ML-r2SCAN meta-GGA gives Li6Ti4Sn5O22 (P212121) a hole effective mass mh* of 9.4 m₀. ML-r2SCAN meta-GGA predicts that La3In2B3O12 (Ia-3d) has a hole effective mass mh* of 5.2 m₀. ML-r2SCAN+rVV10 predicts that C13H7ClF3NbO2S (P-1) has a hole effective mass mh* of 10.0 m₀. ML-r2SCAN+U gives YbPO3 (Pnma) a hole effective mass mh* of 14.6 m₀. ML-r2SCAN+U gives SrCa2Mn2Al2Se6O20 (P-1) a hole effective mass mh* of 21.5 m₀. ML-r2SCAN meta-GGA predicts that Rb3KBa2F8 (P-1) has a hole effective mass mh* of 11.2 m₀. ML-r2SCAN+rVV10 predicts that C11H16ClN5O2 (Cc) has a hole effective mass mh* of 11.2 m₀. ML-r2SCAN+U gives Ba4Ac6Ni4Os3O29 (P-1) a hole effective mass mh* of 4.7 m₀. ML-r2SCAN+rVV10 predicts that C7H19Cl2CuN3 (P-1) has a hole effective mass mh* of 22.3 m₀. ML-r2SCAN+rVV10 predicts that C8H6BrIN2O3 (P-1) has a hole effective mass mh* of 5.4 m₀. ML-r2SCAN+rVV10 gives Rb2HfBi2 (Ibam) a hole effective mass mh* of 0.45 m₀. ML-r2SCAN+U gives ScPaGe2O8 (I-4m2) a hole effective mass mh* of 2.40 m₀. ML-r2SCAN meta-GGA gives BiRuF6 (R-3) a hole effective mass mh* of 15.2 m₀. ML-r2SCAN meta-GGA gives EuScO3 (R-3c) a hole effective mass mh* of 3.3 m₀. ML-r2SCAN meta-GGA gives SrBeMg2O4 (R3m) a hole effective mass mh* of 2.12 m₀. ML-r2SCAN meta-GGA predicts that Cs2PdCaO6 (P-31c) has a hole effective mass mh* of 9.0 m₀.